Learned estimates of DFT results for materials that may not exist

ML-DFT-r2SCAN predicts that Al₃Ti (space group Immm, No. 71) has a minimum Drude plasma frequency over polarization directions of 3.52 eV. ML-DFT-r2SCAN gives Ce₂B₆Te₄Pd (space group Pbam, No. 55) a minimum Drude plasma frequency over polarization directions of 0.62 eV. ML-DFT-r2SCAN gives Co₇W (space group P-6m2, No. 187) a minimum Drude plasma frequency over polarization directions of 3.32 eV. ML-DFT-r2SCAN gives CaAuSi2 (space group Cmcm) a minimum Drude plasma frequency over polarization directions of 2.64 eV. ML-DFT-r2SCAN gives BaPd2In2 (space group P4/nmm) a minimum Drude plasma frequency over polarization directions of 3.03 eV. ML-DFT-r2SCAN gives Sn₅Pt₂La (space group Immm, No. 71) a minimum Drude plasma frequency over polarization directions of 3.34 eV. ML-DFT-r2SCAN gives Pd₆TiGe (space group C2/m, No. 12) a minimum Drude plasma frequency over polarization directions of 2.92 eV. ML-DFT-r2SCAN gives Ni₄Y₃P₄ (space group Immm, No. 71) a minimum Drude plasma frequency over polarization directions of 2.09 eV. ML-DFT-r2SCAN predicts that Ga₃BeTi₂ (space group Cmmm, No. 65) has a minimum Drude plasma frequency over polarization directions of 3.88 eV. ML-DFT-r2SCAN gives Th₅Ge₂Pd (space group I4/mcm, No. 140) a minimum Drude plasma frequency over polarization directions of 2.28 eV. ML-DFT-r2SCAN gives SiZn₁₃ (space group C2/m, No. 12) a minimum Drude plasma frequency over polarization directions of 5.40 eV. ML-DFT-r2SCAN predicts that AlIn₂Pt₉ (space group P4/mmm, No. 123) has a minimum Drude plasma frequency over polarization directions of 4.05 eV.